Properties predicted by machine learning for materials that may not exist (not calculations):

We ran ML-HSE06 on In replacing Ge in HgAg2GeTe2S2 (#5) (remark: further charges may be stable) and found that its transition level above valence band (0/-1) is 0.04 eV.

We ran ML-r²SCAN with HSE06 band edges on O vacancy in KNbO2F2 (Ama2) (remark: further charges may be stable) and found that its transition level above valence band (0/-1) is 4.04 eV.